## TaAl6V24Zn (space group #47), (212) surface plane
ML-r2SCAN results
E_vac − EF: 4.06 eV

## Fe8Co (space group I4/mmm), (210) surface
ML-r2SCAN results
E_vac − EF: 4.11 eV

## Ca2In3Sb (space group #8), (010) surface plane
ML-r2SCAN+rVV10 results
E_vac − EF: 3.81 eV

## Ti6In2O (space group #12), (401) surface plane
ML-r2SCAN results
E_vac − EF: 4.10 eV